These calculated values have been blurred a little, so none is exact

| Crystal | Symmetry | Case | Method | E_bind for (Ba_Hf–In_Hf)^{-3} formed from Ba_Hf^{-2} + In_Hf^{-1} (positive means attraction) [eV] |
|---|---|---|---|---|
| monoclinic HfO2 | P21/c | Ba on Hf's site next to In on Hf's site | approximate HSE06 | -0.6 |